Surrogate-model predictions

We ran estimated r2SCAN+rVV10 on the LaRh₂ (110) (Fd3̄m)/Yb (110) (Fm3̄m) interface and found that its ideal work of separation is 2.5 J/m².
When P6/mmm BaAg5(11-21) on Pnna BiTaO4(010) is calculated with estimated r2SCAN+rVV10 (remark: this method failed a lab check: work of separation), the ideal work of separation is 1.2 J/m².